Estimated by a model fitted to DFT

Formula	Functional	Ideal work of separation [J m⁻²]
AlAsO$_4$(01$\bar{1}$2) on top of SnO$_2$(110)	ML-estimated r²SCAN+rVV10	1.48